Predictions of a model fitted to DFT for real and hypothetical materials (not calculations):

With ML-r2SCAN with hybrid band edges, we obtain for amorphous Hf0.6Al0.4O1.1N0.47 on 4H-SiC (remark: a learned potential made the glass; this method failed a lab check) a conduction band discontinuity (Hf0.6Al0.4O1.1N0.47 relative to 4H-SiC) of 0.41 eV.

Calculations on an a-BaO/single-layer tungsten disulfide stack with ML-r2SCAN with hybrid band edges (remark: a learned potential made the glass; this method failed a lab check) yield a conduction band discontinuity (BaO relative to WS2) of 2.38 eV.

Calculations on amorphous B0.7Si0.3O1.65 on 4H-SiC with ML-r2SCAN with hybrid band edges (remark: a learned potential made the glass; this method failed a lab check) yield a conduction band discontinuity (B0.7Si0.3O1.65 relative to 4H-SiC) of 3.70 eV.

With ML-r2SCAN with hybrid band edges, we obtain for an a-Y0.6B0.4O1.29N0.14/gallium nitride stack (remark: a learned potential made the glass; this method failed a lab check) a conduction band discontinuity (Y0.6B0.4O1.29N0.14 relative to GaN) of 2.23 eV.

With ML-r2SCAN with hybrid band edges, we obtain for an a-Nb0.6Hf0.4O2.3/gallium nitride stack (remark: a learned potential made the glass; this method failed a lab check) a conduction band discontinuity (Nb0.6Hf0.4O2.3 relative to GaN) of 0.98 eV.

With ML-r2SCAN with hybrid band edges, we obtain for amorphous AlPO3 on Si (remark: a learned potential made the glass; this method failed a lab check) a conduction band discontinuity (AlPO3 relative to Si) of 2.90 eV.

Calculations on an a-La0.6Hf0.4O1.7/gallium nitride stack with ML-r2SCAN with hybrid band edges (remark: a learned potential made the glass; this method failed a lab check) yield a conduction band discontinuity (La0.6Hf0.4O1.7 relative to GaN) of 1.83 eV.

Calculations on amorphous Tb1O0.91N0.39 on Ga2AsP with ML-r2SCAN with hybrid band edges (remark: a learned potential made the glass; this method failed a lab check; 4f levels left out) yield a conduction band discontinuity (Tb1O0.91N0.39 relative to Ga2AsP) of 0.76 eV.

With ML-r2SCAN with hybrid band edges, we obtain for an a-Ti0.7Sc0.3O1.85/single-layer tungsten disulfide stack (remark: a learned potential made the glass; this method failed a lab check) a conduction band discontinuity (Ti0.7Sc0.3O1.85 relative to WS2) of 0.44 eV.

Calculations on an a-Sc0.6Nb0.4O1.9/gallium nitride stack with ML-r2SCAN with hybrid band edges (remark: a learned potential made the glass; this method failed a lab check) yield a conduction band discontinuity (Sc0.6Nb0.4O1.9 relative to GaN) of 1.19 eV.

With ML-r2SCAN with hybrid band edges, we obtain for an a-Sc0.8Nb0.2O1.7/4H-SiC stack (remark: a learned potential made the glass; this method failed a lab check) a conduction band discontinuity (Sc0.8Nb0.2O1.7 relative to 4H-SiC) of 0.11 eV.

Calculations on an a-B2Sr2O5/germanium stack with ML-r2SCAN with hybrid band edges (remark: a learned potential made the glass; this method failed a lab check) yield a conduction band discontinuity (B2Sr2O5 relative to Ge) of 2.95 eV.

Calculations on an a-Ga2Pd2O7/single-layer tungsten diselenide stack with ML-r2SCAN with hybrid band edges (remark: a learned potential made the glass; this method failed a lab check) yield a conduction band discontinuity (Ga2Pd2O7 relative to WSe2) of -0.57 eV.

Calculations on amorphous Si0.8La0.2O1.9 on GaN with ML-r2SCAN with hybrid band edges (remark: a learned potential made the glass; this method failed a lab check) yield a conduction band discontinuity (Si0.8La0.2O1.9 relative to GaN) of 3.59 eV.

Calculations on an a-Zr0.9Sc0.1O1.95/silicon stack with ML-r2SCAN with hybrid band edges (remark: a learned potential made the glass; this method failed a lab check) yield a conduction band discontinuity (Zr0.9Sc0.1O1.95 relative to Si) of 1.14 eV.

Calculations on an a-Ta0.9P0.1O1.75N0.44/gallium nitride stack with ML-r2SCAN with hybrid band edges (remark: a learned potential made the glass; this method failed a lab check) yield a conduction band discontinuity (Ta0.9P0.1O1.75N0.44 relative to GaN) of 0.93 eV.